{"compound": "ZnGa2GeN4", "space_group": "I-42m", "method": "ML-G0W0 with spin-orbit coupling", "predicted band gap [eV]": 3.25}
{"compound": "Na7La6Ga4Sb9O39", "space_group": "Fm-3m", "method": "ML-HSE06", "predicted band gap [eV]": 0.04}
{"compound": "Ag2As3P3Rh4", "space_group": "Pccn", "method": "ML-HSE06 with spin-orbit coupling", "predicted band gap [eV]": 0.05}
{"compound": "Li2S", "space_group": "P-3m1", "method": "ML-HSE06", "predicted band gap [eV]": 4.33}
{"compound": "S2SeBr2", "space_group": "R-3m", "method": "ML-HSE06", "predicted band gap [eV]": 1.61}
{"compound": "FrPaBr6", "space_group": "R-3m", "method": "ML-HSE06", "predicted band gap [eV]": 3.25}
{"compound": "Fr2NpO4", "space_group": "P-3", "method": "ML-HSE06", "predicted band gap [eV]": 3.59}
{"compound": "CdGeAs2", "space_group": "I-42d", "method": "ML-HSEsol", "predicted band gap [eV]": 0.50}
{"compound": "SiBAsO6", "space_group": "P21", "method": "ML-HSE06", "predicted band gap [eV]": 6.54}
{"compound": "Li2SnCl6", "space_group": "Pnnm", "method": "ML-HSE06", "predicted band gap [eV]": 4.13}
{"compound": "Ba3RuZr2O9", "space_group": "I41/amd", "method": "ML-HSE06", "predicted band gap [eV]": 1.45}
{"compound": "ordered Ga0.25Al1.75O3", "space_group": "R-3", "method": "ML-HSE06", "predicted band gap [eV]": 7.66}
{"compound": "ordered Sr0.75Ca0.25O2", "space_group": "P4/mmm", "method": "ML-HSE06", "predicted band gap [eV]": 4.53}
{"compound": "Zn2Ga2S5", "space_group": "C2", "method": "ML-DD-r²SCANH with spin-orbit coupling", "predicted band gap [eV]": 3.88}
{"compound": "Tl2TiSb2S6", "space_group": "C2/m", "method": "ML-HSE06", "predicted band gap [eV]": 1.00}
{"compound": "Li8Mg3Te7", "space_group": "Ama2", "method": "ML-HSE06", "predicted band gap [eV]": 3.28}
{"compound": "In24V7AsO56", "space_group": "Fmm2", "method": "ML-HSE06", "predicted band gap [eV]": 2.86}
{"compound": "Al7GeBi2As7Se11", "space_group": "Cm", "method": "ML-G0W0 with spin-orbit coupling", "predicted band gap [eV]": 1.46}
{"compound": "HAc(CO3)2", "space_group": "C2/c", "method": "ML-HSE06", "predicted band gap [eV]": 6.83}
{"compound": "Mg2Ta6ZnO18", "space_group": "P1", "method": "ML-HSE06", "predicted band gap [eV]": 4.79}
{"compound": "K5AgI4", "space_group": "I4/m", "method": "ML-HSE06", "predicted band gap [eV]": 3.23}
{"compound": "K3TlNbO3F3", "space_group": "Aem2", "method": "ML-DD-r²SCANH with spin-orbit coupling", "predicted band gap [eV]": 4.69}
{"compound": "W(N3)6", "space_group": "P-3", "method": "ML-HSE06", "predicted band gap [eV]": 2.48}
{"compound": "Mg3ZnFe7OF21", "space_group": "Pbca", "method": "ML-HSE06", "predicted band gap [eV]": 2.46}
{"compound": "Ga4SnO8", "space_group": "C2/m", "method": "ML-HSE06", "predicted band gap [eV]": 4.02}
{"compound": "NaBiCoO4", "space_group": "P21/m", "method": "ML-HSE06", "predicted band gap [eV]": 1.18}
{"compound": "Ca2Li2BiSb", "space_group": "Pm", "method": "ML-HSE06", "predicted band gap [eV]": 1.05}
{"compound": "Pu2Se2S", "space_group": "Immm", "method": "ML-HSE06", "predicted band gap [eV]": 0.94}
{"compound": "Sr2In9Ag10Ge6P19", "space_group": "I-43m", "method": "ML-HSE06", "predicted band gap [eV]": 0.76}
{"compound": "ScAgO2", "space_group": "R-3m", "method": "ML-HSE06", "predicted band gap [eV]": 3.53}
{"compound": "Mg6ScSi15CS40", "space_group": "P-1", "method": "ML-HSE06", "predicted band gap [eV]": 0.69}
{"compound": "MgLaErSe4", "space_group": "Imma", "method": "an ML model of an optimally tuned hybrid with spin-orbit coupling", "remark": "4f levels left out", "predicted band gap [eV]": 2.73}